{"formula": "RuPd5Zn3Sc4Zr3", "sg": "P4/mmm, no. 123", "xc": "ML-DFT (r2SCAN)", "plasma frequency [eV]": 3.9}
{"formula": "GaNiY", "sg": "Pnma, no. 62", "xc": "ML-DFT (r2SCAN)", "plasma frequency [eV]": 3.5}
{"formula": "Sc7Ga4Fe2Si3C", "sg": "Amm2", "xc": "ML-DFT (r2SCAN)", "plasma frequency [eV]": 1.7}
{"formula": "Cu3Ca2SrBa", "sg": "Cmcm, no. 63", "xc": "ML-DFT (r2SCAN)", "plasma frequency [eV]": 2.7}
{"formula": "Pt2RuGa3HfY3", "sg": "P4/mmm, no. 123", "xc": "ML-DFT (r2SCAN)", "plasma frequency [eV]": 3.6}
{"formula": "Al5Sr4Si6", "sg": "Cmc21, no. 36", "xc": "ML-DFT (r2SCAN)", "plasma frequency [eV]": 2.1}
{"formula": "YLa3O", "sg": "Pm-3m, no. 221", "xc": "ML-DFT (r2SCAN)", "plasma energy in r2SCAN [eV]": 4.0}
{"formula": "La5Ge3S", "sg": "P63/mcm, no. 193", "xc": "ML-DFT (r2SCAN)", "plasma frequency [eV]": 1.4}